Within ML-r²SCAN, amorphous W41B59 (remark: a learned potential made the glass) is found to have a formation energy per atom (E_form) of 0.0 eV per atom.

Within ML-r²SCAN, W–Fe–B amorphous alloy (63 at.% W, 25 at.% Fe and 12 at.% B) (remark: a learned potential made the glass) is found to have a formation energy per atom (E_form) of 0.3 eV per atom.

Within ML-r²SCAN+rVV10, amorphous titanium germanium oxide (Ge/(Ti+Ge) = 0.4) (remark: a learned potential made the glass) is found to have a formation energy per atom (E_form) of -2.6 eV per atom.

Within ML-r²SCAN+rVV10, a-TiAlLaOx (Ti:Al:La = 38:35:27) (remark: a learned potential made the glass) is found to have a formation energy per atom (E_form) of -3.5 eV per atom.

a-InSiSnGaOx (In:Si:Sn:Ga = 44:33:14:9) was studied in ML-r²SCAN+rVV10 (remark: a learned potential made the glass), where its formation energy per atom (E_form) equals -2.2 eV per atom.

a-Si0.579B0.333C0.088:H (43 at.% H, 1.777 g/cm3) was studied in ML-r²SCAN+rVV10 (remark: a learned potential made the glass), where its formation energy per atom (E_form) equals 0.1 eV per atom.

amorphous Al53Si47 oxynitride with 5% N was studied in ML-r²SCAN+rVV10 (remark: a learned potential made the glass), where its formation energy per atom (E_form) equals -2.9 eV per atom.

a-AlWOx (Al:W = 66:34) was studied in ML-r²SCAN+rVV10 (remark: a learned potential made the glass), where its formation energy per atom (E_form) equals -2.8 eV per atom.